Output of a DFT surrogate (not simulated directly):

Crystal	Symmetry	Theory	Result
intermetallic TaMnNi2Au4	I4/mmm, #139	ML-DFT (r2SCAN)	largest atomic moment 4.1 μB
intermetallic MgIn12	P-1, #2	ML-DFT (r2SCAN)	Young's modulus 20.8 GPa
AgAlCuGaS4	P-1, #2	ML-r2SCAN+rVV10 and r2SCAN	hole Frohlich coupling 1.06
intermetallic YNbRu2	P4/mmm, #123	ML-DFT (r2SCAN)	volume 17.6 Å³ per atom
C13H10O4S2	P21/m, #11	ML-r2SCAN+rVV10 shifted to the HSE06 gap	efficiency of an ideal solar cell 0.5 μm thick by direct absorption 1.9 %
YHg11Ir	C2/m	ML-DFT (r2SCAN)	reflectance (550 nm) 62.2 %
intermetallic BaAg2Sn	I-4m2, #119	ML-DFT (r2SCAN)	density 7.04 g/cm³
KSc3Se4 (potassium scandium selenide)	P63/mmc, #194	ML-r2SCAN+rVV10	cohesive energy 4.94 eV/atom